Calculated results with some random noise added

Q: What does approximate HSE06 give for the C-W pair (C_O–W_Hf) in ordered Hf₀.₅Zr₀.₅O₂ (space group #7) (compositionally ordered alloy)?
A: The (-/2-) defect level above the top of the valence band is 4.58 eV.

Q: What does approximate HSE06 give for the C-Zr pair (C_O–Zr_Hf) in Hf1 O2 (space group #29)?
A: The (3+/+) defect level above the top of the valence band is 3.05 eV.

Task: estimate the approximate HSE06 result for the B-C pair (B_Si–C_Si) in diamond cubic Si (space group #227).
Answer: binding energy of the complex (Fermi level at the conduction band minimum, positive means attraction) -0.61 eV

Q: What does approximate HSE06 give for S on As's site next to a vacancy of As in zinc-blende GaAs (space group F-43m) (remark: S_As–v_As(-1) can rearrange into a lower defect; the host may rearrange around S_As–v_As(-1); S_As–v_As can rearrange into a lower defect; v_As can rearrange into a lower defect)?
A: The binding energy of the complex (Fermi level at the conduction band minimum, positive means attraction) is 0.83 eV.

Q: What does approximate HSE06 give for the C-Li pair (C_O–Liᵢ) in alpha-quartz SiO₂ (remark: C_O–Li_i(+1) is lower with its parts further apart)?
A: The (+/0) defect level above the top of the valence band is 2.84 eV.

Task: estimate the approximate r2SCAN result for V_Sn-mediated Ge_Sn diffusion in rutile SnO₂ (space group #136) (q=-4) (remark: r2SCAN's barrier changed by -0.31 eV from the smaller supercell to the larger, so it may not be converged in the cell's size).
Answer: E_mig for 3D diffusion 2.18 eV

Q: What does approximate HSE06 give for the Be-N pair (Be_B–N_B) in h-BN?
A: The (0/-) defect level above the top of the valence band is 3.63 eV.

Q: What does approximate HSE06 give for the P-P pair (P_Si–P_Si) in 4H-SiC (space group #186)?
A: The binding energy of the complex (P_Si (q = +1) + P_Si (q = +1) ⇌ (P_Si-P_Si) (q = +2), positive means attraction) is -0.48 eV.